These calculated values have been blurred a little, so none is exact

[approximate HSE06 hybrid DFT] alpha-quartz silica, Hf_Si–N_O complex: binding energy E_b for Hf_Si⁰ + N_O⁻ ⇌ (Hf_Si-N_O)⁻ (energy released on pairing) = -0.52 eV
[approximate HSE06 hybrid DFT] 4H-silicon carbide, C_Si–Ti_Si complex: binding energy E_b for C_Si⁰ + Ti_Si⁰ ⇌ (C_Si-Ti_Si)⁰ (energy released on pairing) = 0.16 eV
[approximate HSE06 hybrid DFT] beta-gallium oxide (C2/m, no. 12), Cl_O–Mg_Ga complex: binding energy E_b for neutral defects (energy released on pairing) = 3.63 eV
[approximate HSE06 hybrid DFT] tetragonal rutile tin dioxide, N_O: (0/−) defect level above the top of the valence band = 2.58 eV
[approximate HSE06 hybrid DFT] corundum (alumina), Ca_Al–Ca_Al complex: binding energy E_b for neutral defects (energy released on pairing) = 0.8 eV
[approximate HSE06 hybrid DFT] monoclinic zirconia, V_O–V_Zr complex (remark: the host may rearrange around v_O–v_Zr(0); the host may rearrange around v_Zr(0); v_Zr can rearrange into a lower defect): binding energy E_b for neutral defects (energy released on pairing) = 6.03 eV
[approximate HSE06 hybrid DFT] zinc-blende boron arsenide, V_B–H_i complex: (−/2−) defect level above the top of the valence band = 0.72 eV
[approximate HSE06 hybrid DFT] IGZO (InGaZnO4) (P2/m, no. 10), Sn_In–W_In complex, ordered mixed crystal: binding energy E_b for Sn_In⁺ + W_In²⁺ ⇌ (Sn_In-W_In)³⁺ (energy released on pairing) = -1.11 eV
[approximate HSE06 hybrid DFT] cubic indium oxide, Ga_In–Ti_In complex: binding energy E_b for Ga_In⁺ + Ti_In⁺ ⇌ (Ga_In-Ti_In)²⁺ (energy released on pairing) = 0.12 eV
[approximate HSE06 hybrid DFT] ordered Hf0.5Zr0.5O2 (Pc, no. 7), Al_Hf–V_O complex, ordered mixed crystal: binding energy E_b for E_F at the CBM (energy released on pairing) = -0.49 eV
[approximate HSE06 hybrid DFT] 2H-molybdenum disulfide, F_S–P_S complex: binding energy E_b for F_S⁰ + P_S⁻ ⇌ (F_S-P_S)⁻ (energy released on pairing) = 0.48 eV
[approximate r2SCAN meta-GGA] rhombohedral lithium tantalate, interstitial gallium diffusion, triply positive: E_m in the (0 0 1) plane = 2.78 eV
[approximate r2SCAN meta-GGA] diamond-cubic germanium, interstitial titanium diffusion, doubly positive, unpaired electrons: 2: migration barrier for 3D diffusion = 0.89 eV
[approximate HSE06 hybrid DFT] bixbyite scandium oxide, N_O–V_O complex: binding energy E_b for N_O⁻ + V_O⁰ ⇌ (N_O-V_O)⁻ (energy released on pairing) = -0.08 eV
[approximate HSE06 hybrid DFT] zinc-blende ZnSe, Cl_Se–In_Zn complex: (2+/0) defect level below the bottom of the conduction band = 1.43 eV
[approximate HSE06 hybrid DFT] wurtzite ZnO (P63mc), Ga on Zn's site next to interstitial H: binding energy E_b for E_F at the VBM (energy released on pairing) = -0.44 eV
[approximate HSE06 hybrid DFT] hafnium silicate (HfSiO4) (I41/amd, no. 141), B_Si–P_Si complex: binding energy E_b for B_Si⁺ + P_Si⁺ ⇌ (B_Si-P_Si)²⁺ (energy released on pairing) = -0.18 eV
[approximate HSE06 hybrid DFT] cubic yttrium oxide, F_O–O_i complex (remark: the host may rearrange around F_O–O_i(0)): binding energy E_b for neutral defects (energy released on pairing) = 2.87 eV
[approximate HSE06 hybrid DFT] monoclinic HfO2 (P21/c), Ba on Hf's site next to La on Hf's site (remark: the host may rearrange around Ba_Hf–La_Hf(-1); the host may rearrange around Ba_Hf(0)): binding energy E_b for Ba_Hf⁰ + La_Hf⁻ ⇌ (Ba_Hf-La_Hf)⁻ (energy released on pairing) = 0.08 eV
[approximate r2SCAN meta-GGA] rutile titanium dioxide, interstitial chlorine diffusion, singly positive: migration barrier E_m in the [0 0 1] direction = 1.55 eV
[approximate r2SCAN meta-GGA] diamond-cubic silicon, aluminum–vacancy pair moving on the silicon sublattice, net charge 0, unpaired electrons: 1: migration barrier for 3D diffusion = 1.61 eV
[approximate HSE06 hybrid DFT] alpha-quartz germanium dioxide (P3121, no. 152), P_Ge–V_Ge complex (remark: the host may rearrange around P_Ge–v_Ge(0); P_Ge–v_Ge can rearrange into a lower defect): (0/−) defect level below the bottom of the conduction band = 2.32 eV
[approximate r2SCAN meta-GGA] zinc-blende gallium arsenide, interstitial boron diffusion, singly positive: migration barrier for 3D diffusion = 0.99 eV
[approximate HSE06 hybrid DFT] diamond (carbon), O_C–Sn_C complex: binding energy E_b for O_C²⁺ + Sn_C⁰ ⇌ (O_C-Sn_C)²⁺ (energy released on pairing) = 3.12 eV
[approximate HSE06 hybrid DFT] w-aluminum nitride, Ca_Al–Si_Al complex: binding energy E_b for E_F at the CBM (energy released on pairing) = 0.27 eV
[approximate HSE06 hybrid DFT] zinc-blende SiGe (F-43m), B on Si's site next to P on Ge's site, an ordered alloy (remark: B_Si–P_Ge(0) can rearrange into a lower defect; B_Si(-1) can rearrange into a lower defect): binding energy E_b for B_Si⁻ + P_Ge⁺ ⇌ (B_Si-P_Ge)⁰ (energy released on pairing) = -0.1 eV
[approximate HSE06 hybrid DFT] CuAu-type In0.5Ga0.5As, Si_In–V_Ga complex, ordered mixed crystal (remark: Si_In–v_Ga can rearrange into a lower defect; v_Ga can rearrange into a lower defect): binding energy E_b for Si_In⁺ + V_Ga³⁻ ⇌ (Si_In-V_Ga)²⁻ (energy released on pairing) = 1 eV
[approximate r2SCAN meta-GGA] WC-type tantalum nitride, rhenium–vacancy pair moving on the tantalum sublattice: E_m in the (0 0 1) plane = 3.57 eV
[approximate HSE06 hybrid DFT] beta-Si3N4 (P63/m), C on Si's site next to Ti on Si's site: binding energy E_b for C_Si²⁻ + Ti_Si⁻ ⇌ (C_Si-Ti_Si)³⁻ (energy released on pairing) = -0.31 eV
[approximate r2SCAN meta-GGA] fcc gold, niobium–vacancy pair moving on the gold sublattice: migration barrier for 3D diffusion = 1.69 eV
[approximate HSE06 hybrid DFT] Cu2O (Pn-3m), N on O's site next to interstitial H: binding energy E_b for neutral defects (energy released on pairing) = 1.76 eV
[approximate HSE06 hybrid DFT] h-boron nitride (P63/mmc, no. 194), Si_B–Si_B complex (remark: Si_B–Si_B(-2) has rearranged away from the named sites): binding energy E_b for Si_B⁻ + Si_B⁻ ⇌ (Si_B-Si_B)²⁻ (energy released on pairing) = -0.07 eV